Surrogate-model predictions for known or invented materials (not simulated directly)

Task: estimate the ML-r2SCAN result for Y3Mg3Zn6Fe5Pd in R3m, no. 160.
Answer: shear modulus 38.7 GPa

Q: What does ML-r2SCAN give for the LiZrC (101) surface in C2/m, no. 12?
A: The work function is 3.03 eV.